Compound  Space group  Theory  Shear modulus μ [GPa]
ScNi6Sn6  Immm, No. 71  ML-r2SCAN meta-GGA  64
spinel Y2MgTe4  -  ML-r2SCAN+rVV10  14.8
La3FeCo6Zn2  R-3m  ML-r2SCAN meta-GGA  25.6
Zr8Ti8As2C6N3  I41md  ML-r2SCAN meta-GGA  128